- Ge2TeSe [R3m], Ga on Ge's site: ML-r2SCAN+rVV10 with HSE06 band edges (remark: further charges may be stable) acceptor ionization energy (0/−) 0.0 eV
- Ba(IO3)2 (barium iodate) [P21, #4], V_O defect: ML-r2SCAN+rVV10 with HSE06 band edges (remark: further charges may be stable) acceptor ionization energy (0/−) 3.7 eV
- Na3SnGe2P3 [Cm, #8], C_P defect: ML-DFT-HSE06 (remark: further charges may be stable) acceptor ionization energy (0/−) 0.2 eV
- Ge(IO3)4 [Imm2, #44], Mn_Ge defect: ML-r2SCAN+rVV10 with HSE06 band edges (remark: further charges may be stable) acceptor ionization energy (0/−) 2.3 eV
- KErO2 [R-3m, #166], Ru_O defect: ML-r2SCAN with HSE06 band edges (remark: further charges may be stable; 4f levels left out) acceptor ionization energy (0/−) 3.6 eV
- Bi25GaO39 [P1, #1], gallium-site vanadium: ML-DFT-HSE06 (remark: further charges may be stable) acceptor ionization energy (0/−) 3.2 eV
- CaSeO4 (calcium selenate) [I41/a, #88], N_O defect: ML-DFT-HSE06 (remark: further charges may be stable) acceptor ionization energy (0/−) 3.0 eV
- BaTeSe3 [Pnma, #62], P_Se defect: ML-r2SCAN+rVV10 with HSE06 band edges (remark: further charges may be stable) acceptor ionization energy (0/−) 0.8 eV